Surrogate-model predictions

estimated r2SCAN+rVV10 run on RhSi(100) covered by MgAg(100) finished: work of separation (WoS) = 2.52 J m-2
estimated r2SCAN+rVV10 run on V(110)/ZnAl2O4(001) interface (remark: this method failed a lab check: a work of adhesion's change between two substrates) finished: interfacial cleavage energy = 1.81 J m-2
estimated r2SCAN+rVV10 run on SnO(001) covered by TbMg(100) (remark: this method failed a lab check: work of separation) finished: work of separation (WoS) = 1.8 J m-2
estimated r2SCAN+rVV10 run on Pt2B(0001) covered by YB12(111) finished: work of separation (WoS) = 3.97 J m-2
estimated r2SCAN+rVV10 run on ZnGa2O4(100) covered by Rh2P(100) (remark: this method failed a lab check: work of separation) finished: work of separation (WoS) = 2.39 J m-2
estimated r2SCAN+rVV10 run on TiAl(101)/SnO2(101) interface (remark: this method failed a lab check: a work of adhesion's change between two substrates) finished: interfacial cleavage energy = 4.56 J m-2
estimated r2SCAN+rVV10 run on Fm-3m NbC(100) on Fm-3m InTe(111) finished: work of separation (WoS) = 0.91 J m-2
estimated r2SCAN+rVV10 run on HoTe(100) covered by YSi(010) finished: work of separation (WoS) = 1.18 J m-2
estimated r2SCAN+rVV10 run on Co2FeAl(110) covered by Ti(10-10) finished: work of separation (WoS) = 4.64 J m-2
estimated r2SCAN+rVV10 run on Re(0001) covered by Pd3S(110) finished: work of separation (WoS) = 3.48 J m-2
estimated r2SCAN+rVV10 run on Fm-3m Na2Te(111) on Fm-3m PbSe(110) finished: work of separation (WoS) = 0.4 J m-2
estimated r2SCAN+rVV10 run on RbLaSe2(0001) covered by Tb2O2Te(103) finished: work of separation (WoS) = 0.23 J m-2
estimated r2SCAN+rVV10 run on TiAl(110) covered by ZrSi2(001) finished: work of separation (WoS) = 2.79 J m-2
estimated r2SCAN+rVV10 run on MoSe2(0001) covered by Tc(0001) (remark: this method failed a lab check: work of separation) finished: work of separation (WoS) = 1.41 J m-2
estimated r2SCAN+rVV10 run on Hf(0001)/corundum-structured Al2O3(01−12) interface (remark: this method failed a lab check: a work of adhesion's change between two substrates) finished: interfacial cleavage energy = 2.25 J m-2
estimated r2SCAN+rVV10 run on NiO(100) covered by TiB(001) (remark: this method failed a lab check: work of separation) finished: work of separation (WoS) = 2.79 J m-2
estimated r2SCAN+rVV10 run on ScGe(010) covered by V2B3(111) finished: work of separation (WoS) = 2.59 J m-2
estimated r2SCAN+rVV10 run on CuBS2(101) covered by BaWO4(101) finished: work of separation (WoS) = 0.59 J m-2
estimated r2SCAN+rVV10 run on Au(110) covered by NbIr(110) finished: work of separation (WoS) = 3.36 J m-2
estimated r2SCAN+rVV10 run on Cr(110)/La2SiO5(100) interface (remark: this method failed a lab check: a work of adhesion's change between two substrates) finished: interfacial cleavage energy = 1.41 J m-2
estimated r2SCAN+rVV10 run on Pd(001)/LaInO3(001) interface (remark: this method failed a lab check: a work of adhesion's change between two substrates) finished: interfacial cleavage energy = 1.68 J m-2
estimated r2SCAN+rVV10 run on Pd(100) covered by Tl(0001) finished: work of separation (WoS) = 2.76 J m-2
estimated r2SCAN+rVV10 run on Pb(111)/InTaO4(010) interface (remark: this method failed a lab check: a work of adhesion's change between two substrates) finished: interfacial cleavage energy = 0.67 J m-2
estimated r2SCAN+rVV10 run on CuFeO2(01-12) covered by RbHoS2(10-14) finished: work of separation (WoS) = 0.69 J m-2
estimated r2SCAN+rVV10 run on Sc2Te3(001) covered by Al(110) (remark: this method failed a lab check: work of separation) finished: work of separation (WoS) = 0.65 J m-2
estimated r2SCAN+rVV10 run on Nb2Se9(001) covered by FeCo(110) (remark: this method failed a lab check: work of separation) finished: work of separation (WoS) = 1.98 J m-2
estimated r2SCAN+rVV10 run on SiGe(110) covered by FeCo(110) (remark: this method failed a lab check: work of separation) finished: work of separation (WoS) = 3.14 J m-2
estimated r2SCAN+rVV10 run on YOF(01-12) covered by LaCuOS(001) finished: work of separation (WoS) = 0.78 J m-2
estimated r2SCAN+rVV10 run on P-3m1 Ti2O(10-10) on F-43m Li2AgSb(110) (remark: this method failed a lab check: work of separation) finished: work of separation (WoS) = 2.29 J m-2
estimated r2SCAN+rVV10 run on AuZn(110) covered by Nb3Sn(110) finished: work of separation (WoS) = 3.92 J m-2
estimated r2SCAN+rVV10 run on Ag(100) covered by TaRu(110) finished: work of separation (WoS) = 2.95 J m-2
estimated r2SCAN+rVV10 run on SrGa4(112) covered by cubic La(110) finished: work of separation (WoS) = 1.91 J m-2